A fitted model's guesses for real and hypothetical materials (not calculations):

La2MgBe4Al7W2 (space group P2/m) by ML-r2SCAN => G 76 GPa
CaVO2(AsO4) (space group P2_1/c, no. 14) by ML-r2SCAN => G 41.9 GPa
La9As5O5 (space group P4/n, no. 85) by ML-r2SCAN+rVV10 => G 38.0 GPa
intermetallic Co4Pd13Sn3 (space group P4mm, no. 99) by ML-r2SCAN => G 54 GPa